Neural-network predictions:

crystal; space group; functional; result
YCuZnAl2; I4mm; ML-r2SCAN; plasma energy 5.85 eV
CaPdLi; Imma; ML-r2SCAN; plasma energy 4.40 eV
Ge2RuIr3; Cmmm; ML-r2SCAN; plasma energy 5.03 eV
Ca6Tl2VSiOs2; Fm-3m; ML-r2SCAN; plasma energy 2.66 eV
La6Sb2PSe3; C2/m; ML-r²SCAN+rVV10; plasma energy 3.26 eV
Zr3Ag2; I4/mmm; ML-r2SCAN; plasma energy 3.59 eV
LaGd2As15W6; P1; ML-r2SCAN; plasma energy 1.38 eV
Nb5Al4Ge6Pt3W4; Pmm2; ML-r2SCAN; plasma energy 2.59 eV
CeGa6Ge2; P4/mmm; ML-r2SCAN; plasma energy 5.15 eV
Ta3Pd4; P4/mmm; ML-r2SCAN; plasma energy 4.65 eV
Y4Au5Zn3; Pm; ML-r2SCAN; plasma energy 3.68 eV
Sc3CoIr2; P-3m1; ML-r2SCAN; plasma energy 3.42 eV
NbCoRhIn; F-43m; ML-r2SCAN; plasma energy 1.28 eV
La2Ga4Ni2PdPt6; P-4m2; ML-r2SCAN; plasma energy 3.11 eV
Ca5Mg2Cu3Ge10; C2/m; ML-r²SCAN, from the Fermi surface; average plasma frequency 2.99 eV
CaLa3C6; C2; ML-r2SCAN; plasma energy 2.58 eV
Dy2Ir2Sn; P4/mbm; ML-r2SCAN; plasma energy 3.94 eV
ordered BaSr5.5Ca5.5Au; P4/nmm; ML-r2SCAN; plasma energy 1.98 eV
Sc3Mo8N16; R-3m; ML-r2SCAN; plasma energy 1.99 eV
Zr4SbNP2; P-6m2; ML-r2SCAN; plasma energy 2.90 eV
Mg2Sc2MnFe6; Amm2; ML-r²SCAN, from the Fermi surface; average plasma frequency 2.73 eV
V2Cu2F7; I4_1/amd; ML-r²SCAN+U; plasma energy 0.70 eV
In3MgO; Cm; ML-r2SCAN; plasma energy 5.03 eV
Mg2ReAs6; P2_1/m; ML-r2SCAN; plasma energy 1.99 eV